# Surrogate-model predictions (not first-principles results)

Calculations on Hf vacancy migration in Ag2Pd5Hf (I4/mmm) (path: the easiest) with ML-r²SCAN on a learned potential's paths yield a migration barrier of 2.59 eV.